The following values are all machine-learning estimates of the named functional's results, rather than calculations or measurements. Some random noise has been added.

We report the ML-estimated r2SCAN best-site segregation energy for an interface between NbS and Si(001) containing an interstitial N atom (remark: an idealized interface) as -1.7 eV.
At the ML-estimated r2SCAN level, the segregation energy (best interface site versus semiconductor bulk, negative values favour pile-up) for a single Fe interstitial at the Si(001) face beneath a layer of amorphous Y2O3 (remark: an idealized interface; a learned potential made the glass) is 0.0 eV.
The interfacial dopant segregation energy that ML-estimated r2SCAN assigns to Li at an interstitial site at an interface site in the Ni3Ge/Ge(111) stack (remark: an idealized interface) is -1.16 eV.
In the case of Se at a site normally held by Si where Cu meets Si(001) (remark: an idealized interface), the dopant segregation energy (best interface site relative to the semiconductor interior, negative if the interface is preferred) from ML-estimated r2SCAN is about -1.52 eV.
The short answer is that the ML-estimated r2SCAN segregation energy per dopant atom for the YCu5/Si(110) interface with the Ru_i defect (remark: an idealized interface) is about -2.4 eV.
[ML-estimated r2SCAN] The best-site segregation energy (interface minus semiconductor interior) for a single Be atom replacing Si at the boundary between Si(110) and a film of GdSi2 (remark: an idealized interface) is about -1.76 eV.
In the ML-estimated r2SCAN description of a single Au interstitial at the buried interface of Hf-covered Si(001) (remark: an idealized interface), the interface segregation energy is about -3.10 eV.
Based on ML-estimated r2SCAN, the segregation energy (best interface site versus semiconductor bulk, negative values favour pile-up) for the F_i defect located at the Si(110)/Ga boundary (remark: an idealized interface) is estimated at about -1.98 eV.
This section concerns Nb at an interstitial site at the interface of amorphous Lu0.8Ti0.2O1.6 on Si(001) (remark: an idealized interface; a learned potential made the glass), whose segregation energy per dopant atom in ML-estimated r2SCAN is 0.55 eV.
ML-estimated r2SCAN | an interface between HfN and Si(110) containing C occupying one Si site (remark: an idealized interface) | segregation energy per dopant atom | about -0.72 eV
ML-estimated r2SCAN best-site segregation energy for interstitial Ag at the interface that SiGe(001) forms with CoSi2 (remark: an idealized interface): about -2.27 eV.
For the segregation energy (final minus initial energy as the dopant leaves the semiconductor interior for the best interface site) of Sr on Si(111) with an interstitial Al atom at the interface (remark: an idealized interface), ML-estimated r2SCAN yields about -3.3 eV.
ML-estimated r2SCAN | P on a host lattice site at the Hf5Ga3/SiGe(110) interface (remark: an idealized interface) | segregation energy per dopant atom | -1.38 eV
Method: ML-estimated r2SCAN; property: dopant segregation energy (positive if the dopant prefers the semiconductor interior to every interface site); structure: an interstitial Zr atom located at the Si(001)/Eu boundary (remark: an idealized interface); value: -3.5 eV.
At the ML-estimated r2SCAN level, the segregation energy (minimum dopant energy over interface sites minus its energy within the semiconductor) for the vanadium interstitial placed at the ZrGe2 (C49)-on-SiGe(001) interface (remark: an idealized interface) is about -2.6 eV.
For the Al_Si substitutional defect at the buried interface of ZrCr2-covered Si(001) (remark: an idealized interface), we find the ML-estimated r2SCAN solute segregation energy (energy with the dopant at its preferred interface site less that with it in the semiconductor) to be -1.3 eV.
For the interfacial segregation energy (energy at the preferred interface site, taking the semiconductor interior as zero) for B at an interstitial site in the interfacial region of NiGa (CsCl type)/Ge(001) (remark: an idealized interface), the ML-estimated r2SCAN value is -2.7 eV.
